Surrogate-model predictions for known or invented materials.

Crystal & Symmetry & Case & Functional & Remark & Result \\
\hline
In$_x$Al$_{1-x}$As (x = 0.3125)/In$_{0.875}$Ga$_{0.125}$As$_{0.6875}$P$_{0.3125}$ heterojunction, (001) orientation, at the in-plane lattice constant of GaSb & - & - & ML-HSE06 with spin–orbit coupling & this method failed a lab check & conduction band offset of In$_{0.875}$Ga$_{0.125}$As$_{0.6875}$P$_{0.3125}$ with respect to In$_{0.3125}$Al$_{0.6875}$As -0.72 eV \\
La$_2$MgPdO$_6$ & R$\bar{3}$, no. 148 & (10$\bar{1}$4) surface plane & an ML model of the study of adsorption in HSE06 (starting from r²SCAN's structures) & - & CO adsorption energy (HSE06) -1.32 eV \\
Ca$_2$Pd$_5$Ga & Cmcm, no. 63 & - & ML-r2SCAN meta-GGA & - & estimated band gap 0.00 eV \\
RhPb/BeTe(110) metal-semiconductor junction & - & - & ML-r2SCAN meta-GGA & - & interfacial energy σ 0.50 J/m² \\